Estimated by a model fitted to DFT

- Y<sub>2</sub>C(10-14) [R-3m]/Sr<sub>2</sub>SnS<sub>4</sub>(100) [Ama2]: surrogate r²SCAN+rVV10 (remark: this method failed a lab check: work of separation) work of separation 2.44 J/m²
- LaAlO<sub>3</sub>(01-12) [R-3c]/RbLaO<sub>2</sub>(10-14) [R-3m]: surrogate r²SCAN+rVV10 work of separation 0.98 J/m²
- GaSe(0001) [P-6m2]/InOF(100) [Fddd]: surrogate r²SCAN+rVV10 work of separation 0.38 J/m²
- Fm-3m Ir(100) on Pnma LaAsTe(101): surrogate r²SCAN+rVV10 (remark: this method failed a lab check: work of separation) work of separation 2.04 J/m²